Surrogate-model predictions

ML-r2SCAN+rVV10 run on MgO (100) [Fm-3m]/La2O2Se (01-11) [P-3m1] finished: work of separation = 0.57 J/m²
ML-r2SCAN+rVV10 run on ScSi (001) [Cmcm]/Gd2BiO2 (001) [I4/mmm] finished: work of separation = 1.76 J/m²
ML-r2SCAN+rVV10 run on anti-rutile-type Ti2N (110)–Re (0001) interface (remark: this method has passed no lab check, and failed one on pairs that react) finished: work of separation = 3.8 J/m²
ML-r2SCAN+rVV10 run on CoAl (110) [Pm-3m]/PrH2 (111) [Fm-3m] finished: work of separation = 1.95 J/m²
ML-r2SCAN+rVV10 run on VIr3 (111) [Pm-3m]/Si2N2O (110) [Cmc21] (remark: this method failed a lab check: work of separation) finished: work of separation = 2.61 J/m²
ML-r2SCAN+rVV10 run on Yb (110) [Fm-3m]/Nb3Pt (110) [Pm-3n] finished: work of separation = 2.86 J/m²
ML-r2SCAN+rVV10 run on Fm-3m NbC(100) on P63/mmc VP(10-10) finished: work of separation = 1.26 J/m²
ML-r2SCAN+rVV10 run on rhombohedral MoB2-type MoB2 (01−12)–Cr (110) interface (remark: this method has passed no lab check, and failed one on pairs that react) finished: work of separation = 4.1 J/m²
ML-r2SCAN+rVV10 run on anti-CdI2-type Nb2C (01−11)–Ga (010) interface (remark: this method has passed no lab check, and failed one on pairs that react) finished: work of separation = 2.77 J/m²
ML-r2SCAN+rVV10 run on Mg (0001) [P63/mmc]/WB2 (0001) [P63/mmc] finished: work of separation = 3.51 J/m²
ML-r2SCAN+rVV10 run on MnAl (001) [P4/mmm]/LaRh2 (100) [Fd-3m] finished: work of separation = 3.69 J/m²
ML-r2SCAN+rVV10 run on Mg (0001) [P63/mmc]/TiGa3 (001) [I4/mmm] finished: work of separation = 2.07 J/m²
ML-r2SCAN+rVV10 run on TmIn3 (100) [Pm-3m]/Nb5Se4 (100) [I4/m] finished: work of separation = 0.93 J/m²
ML-r2SCAN+rVV10 run on Mo2N (001) [I41/amd]/VP (10-10) [P63/mmc] finished: work of separation = 3 J/m²
ML-r2SCAN+rVV10 run on Rh2P (111) [Fm-3m]/Pm (0001) [P63/mmc] finished: work of separation = 3.23 J/m²
ML-r2SCAN+rVV10 run on Ti2O (10-10) [P-3m1]/CuAl2 (110) [I4/mcm] finished: work of separation = 3.6 J/m²
ML-r2SCAN+rVV10 run on Na (100) [Im-3m]/ScAl3 (100) [Pm-3m] finished: work of separation = 1.01 J/m²
ML-r2SCAN+rVV10 run on V3Ge (100) [Pm-3n]/Tl (0001) [P63/mmc] finished: work of separation = 1.75 J/m²
ML-r2SCAN+rVV10 run on Fddd BaAu2P4(001) on Pnma CaTiO3(001) finished: work of separation = 0.76 J/m²
ML-r2SCAN+rVV10 run on Ca3Ti2O7 (110) [Cmc21]/SrCN2 (01-12) [R-3m] finished: work of separation = 0.83 J/m²
ML-r2SCAN+rVV10 run on YB-terminated aluminium diboride-type YB2 (11−21)–Al (111) interface (remark: this method has passed no lab check, and failed one on pairs that react) finished: work of separation = 2.28 J/m²
ML-r2SCAN+rVV10 run on Sr2TiO4 (001) [I4/mmm]/BaZrO3 (100) [Pm-3m] finished: work of separation = 1.15 J/m²
ML-r2SCAN+rVV10 run on Pt (110) [Fm-3m]/Mg2SiO4 (010) [Pnma] (remark: this method failed a lab check: work of separation) finished: work of separation = 1.52 J/m²
ML-r2SCAN+rVV10 run on PdCoO2 (0001) [R-3m]/SmRh (111) [Pm-3m] finished: work of separation = 4.63 J/m²